Estimates only: a machine-learned model predicted what each named method would give, and no value below is a calculation or measurement. Some random noise has been added.

Going by ML-predicted r2SCAN+rVV10, the interfacial work of separation (both surfaces relaxed, impurity retained by the one that binds it more strongly) for the Fe (110)/α-MoB-structured MoB (112) interface with 1.0e15 atoms/cm² of Cl (remark: this method has passed no lab check, and failed one on pairs that react) should be 0.55 J/m^2.
The work of separation after relaxation obtained with ML-predicted r2SCAN+rVV10 for a film of Rh (111) on lithiophosphate-structured Li3PO4 (110) with an amount of H equivalent to 0.17 ML at the interface (remark: this method failed a lab check: a work of adhesion's change between two substrates) is 0.7 J/m^2.
The ML-predicted r²SCAN result for the relaxed film-substrate work of separation of La (111) deposited over 4.5e14 atoms/cm² of Cl on B-terminated CuAl2-structured Ta2B (001) (remark: not checked against measurements) is 1.90 J/m^2.
Applied to the V (110)/fluorite-structured PbF2 (111) interface after the addition of 3.3e14 atoms/cm² of F (remark: this method failed a lab check: a work of adhesion's change between two substrates), ML-predicted r2SCAN+rVV10 gives the relaxed work of separation as 1.64 J/m^2.
Using ML-predicted r²SCAN, we find that the work of separation (relaxed separated slabs minus the joined interface, per unit area, with the impurity on its preferred side) for B-terminated aluminium diboride-structured TiB2 (0001) coated with Ag (111), with 3.6e14 N atoms per square centimetre at the boundary (remark: not checked against measurements) is 0.8 J/m^2.
Result for an interface holding P at a coverage of 0.86 ML between Ca (111) and Al-terminated 211 MAX-structured Ti2AlC (0001) (remark: not checked against measurements), ML-predicted r²SCAN level, work of separation (relaxed separated slabs minus the joined interface, per unit area, with the impurity on its preferred side): 1.52 J/m^2.
What does ML-predicted r²SCAN give for the relaxed film-substrate work of separation of TiN (001) on caesium chloride-structured RuSi (110) with 13.0 atoms/nm² of Mg between them (remark: not checked against measurements)? 0.86 J/m^2.
The ML-predicted r²SCAN data give the relaxed work of separation for the Pd (111)-on-tungsten carbide-structured MoC (10-10) interface carrying Cl at 8.6 atoms per nm² (remark: not checked against measurements) as about 0.4 J/m^2.
What does ML-predicted r2SCAN+rVV10 give for the relaxed separation energy per unit area of In (101) on Mo-terminated cubic perovskite-structured SrMoO3 (001) with 1/2 ML of B where the two meet (remark: this method has passed no lab check, and failed one on pairs that react)? about 1.2 J/m^2.
The ML-predicted r2SCAN+rVV10 value of the relaxed adhesion energy (work per area to split the interface, minimized over which surface keeps the impurity) for Ti-terminated aluminium diboride-structured TiB2 (0001) covered first with C at a dose of 8.0e14 cm^-2 and then with NiAl (110) (remark: this method has passed no lab check, and failed one on pairs that react) is 4.2 J/m^2.
Next is Au (111) on rhombohedral oxyfluoride-structured YOF (0001) with 2.0 Mg atoms per square nanometre trapped beneath the film (remark: this method failed a lab check: a work of adhesion's change between two substrates), where ML-predicted r2SCAN+rVV10 puts the relaxed work of separation (cost per unit area of detaching the film, with the impurity on the more favourable face) at 0.85 J/m^2.
